Surrogate-model predictions

At the ML-predicted r²SCAN+rVV10 level, HfRu (111) [Pm-3m] with a NbSe2 (0001) [P6_3/mmc] overlayer shows a work of separation per unit area of 2.42 J m⁻².
At the ML-predicted r²SCAN+rVV10 level, ScPt3 (100) [Pm-3m] with a TaN (11-20) [P-62m] overlayer shows a work of separation per unit area of 2.96 J m⁻².
At the ML-predicted r²SCAN+rVV10 level, ZnSe (110) [F-43m] with a ZrGeTe4 (010) [Cmc2_1] overlayer shows a work of separation per unit area of 0.28 J m⁻².
At the ML-predicted r²SCAN+rVV10 level, KI (100) [Fm-3m] with a Ca (100) [Fm-3m] overlayer (remark: this method failed a lab check: work of separation) shows a work of separation per unit area of 0.21 J m⁻².
At the ML-predicted r²SCAN+rVV10 level, Cmcm YSi(001) on Pm-3m RbAu(110) (remark: this method failed a lab check: work of separation) shows a work of separation per unit area of 1 J m⁻².
At the ML-predicted r²SCAN+rVV10 level, I4/mcm CuAl2(101) on Cmcm ScSi(010) shows a work of separation per unit area of 2.04 J m⁻².
According to ML-predicted r²SCAN+rVV10, AlInP2 (100) [P-4m2] [zincblende (110)] with a Zn (0001) [P6_3/mmc] overlayer (remark: this method failed a lab check: work of separation) has a work of separation per unit area of 0.8 J m⁻².
At the ML-predicted r²SCAN+rVV10 level, the Sr (001)/Ta2B (101) interface (remark: this method has passed no lab check, and failed one on pairs that react) shows an interface separation energy of 1.87 J m⁻².
According to ML-predicted r²SCAN+rVV10, P213 CoSi(110) on R-3m KSmS2(10-14) (remark: this method failed a lab check: work of separation) has a work of separation per unit area of 0.81 J m⁻².
At the ML-predicted r²SCAN+rVV10 level, the Mg (0001)/Zr-terminated Zr2SnC (0001) interface (remark: this method has passed no lab check, and failed one on pairs that react) shows an interface separation energy of 2.4 J m⁻².
At the ML-predicted r²SCAN+rVV10 level, SrS2 (112) [I4/mcm] with a RuAl (110) [Pm-3m] overlayer (remark: this method failed a lab check: work of separation) shows a work of separation per unit area of 2.15 J m⁻².
According to ML-predicted r²SCAN+rVV10, PtTe (0001) [R-3m] with a SrPd5 (0001) [P6/mmm] overlayer has a work of separation per unit area of 1.97 J m⁻².
At the ML-predicted r²SCAN+rVV10 level, ScAs (100) [Fm-3m] with a Mg (10-10) [P6_3/mmc] overlayer shows a work of separation per unit area of 1.12 J m⁻².
At the ML-predicted r²SCAN+rVV10 level, Pa-3 PdSb2(100) on Fm-3m HfC(100) shows a work of separation per unit area of 1.35 J m⁻².
At the ML-predicted r²SCAN+rVV10 level, BiSe2 (100) [C2/m] with a Mo2N (001) [I4_1/amd] overlayer (remark: this method failed a lab check: work of separation) shows a work of separation per unit area of 2.57 J m⁻².
According to ML-predicted r²SCAN+rVV10, Cr5B3 (001) [I4/mcm] with a V (110) [Im-3m] overlayer has a work of separation per unit area of 5.92 J m⁻².
According to ML-predicted r²SCAN+rVV10, MgSc2S4 (100) [Fd-3m] with a TiN (100) [Fm-3m] overlayer (remark: this method failed a lab check: work of separation) has a work of separation per unit area of 0.81 J m⁻².
At the ML-predicted r²SCAN+rVV10 level, the Tl (0001)/Nb2C (01−12) interface (remark: this method has passed no lab check, and failed one on pairs that react) shows an interface separation energy of 1.92 J m⁻².
According to ML-predicted r²SCAN+rVV10, Ti3Al (10-10) [P6_3/mmc] with a TaP (001) [I4_1md] overlayer has a work of separation per unit area of 4.65 J m⁻².
At the ML-predicted r²SCAN+rVV10 level, Hf(0001) on CaMoO4(112) (scheelite structure) (remark: this method failed a lab check: a work of adhesion's change between two substrates) shows an interface separation energy of 2.97 J m⁻².
According to ML-predicted r²SCAN+rVV10, the La (001)/NbC (001) interface (remark: this method has passed no lab check, and failed one on pairs that react) has an interface separation energy of 2.22 J m⁻².
At the ML-predicted r²SCAN+rVV10 level, the Al (001)/Ta2O5 (111) interface (remark: this method failed a lab check: a work of adhesion's change between two substrates) shows an interface separation energy of 0.97 J m⁻².
At the ML-predicted r²SCAN+rVV10 level, Ba4Sb2O (001) [I4/mmm] with a LiO (0001) [P6_3/mmc] overlayer shows a work of separation per unit area of 1.46 J m⁻².
At the ML-predicted r²SCAN+rVV10 level, the Ru (0001)/WO2 (100) interface (remark: this method has passed no lab check, and failed one on pairs that react) shows an interface separation energy of 2.36 J m⁻².
According to ML-predicted r²SCAN+rVV10, SrZn2As2 (10-11) [P-3m1] with a Fe2B (101) [I4/mcm] overlayer (remark: this method failed a lab check: work of separation) has a work of separation per unit area of 1.6 J m⁻².
At the ML-predicted r²SCAN+rVV10 level, Pm-3m FeNi3(111) on Pm-3m SrMg(110) shows a work of separation per unit area of 2.43 J m⁻².
According to ML-predicted r²SCAN+rVV10, Li3Sb (110) [Fm-3m] with a Cu3TaTe4 (110) [P-43m] overlayer has a work of separation per unit area of 0.89 J m⁻².
At the ML-predicted r²SCAN+rVV10 level, Ti2GaN (0001) [P6_3/mmc] with a Ta2N (0001) [P-31m] overlayer shows a work of separation per unit area of 6.79 J m⁻².
According to ML-predicted r²SCAN+rVV10, the V (110)/N-terminated Ti3AlN (001) interface (remark: this method has passed no lab check, and failed one on pairs that react) has an interface separation energy of 3.98 J m⁻².
According to ML-predicted r²SCAN+rVV10, BeS (111)B [F-43m] with a TaS2 (0001) [P6_3/mmc] overlayer (remark: this method failed a lab check: work of separation) has a work of separation per unit area of 0.69 J m⁻².
At the ML-predicted r²SCAN+rVV10 level, Cu(111) on TiSi(210) (FeB structure) (remark: this method has passed no lab check, and failed one on pairs that react) shows an interface separation energy of 2.88 J m⁻².
According to ML-predicted r²SCAN+rVV10, ZnFe2O4 (111) [Fd-3m] with a CoSi (111) [P2_13] overlayer (remark: this method failed a lab check: work of separation) has a work of separation per unit area of 2.54 J m⁻².